At the ML-r²SCAN with HSE06 band edges level, a sulfur substitutional on fluorine in rhombohedral NiSrF6 (space group R-3m) (remark: further charges may be stable) shows an E(-/0) - E_VBM of 3.66 eV. According to ML-r²SCAN+rVV10, Cmcm CaPtO3(011) on Cmcm CrB(111) (remark: this method failed a lab check) has an ideal work of separation (W_sep) of 3.24 J/m^2. At the ML-r²SCAN+rVV10 level, orthorhombic Be3CdTe4 (space group Pmc21) shows a shear modulus μ of 31.0 GPa. At the ML-r²SCAN+rVV10 level, amorphous Ga29Si11Te56Se4 (remark: a learned potential made the glass) shows a formation energy relative to the pure elements of -0.21 eV/atom.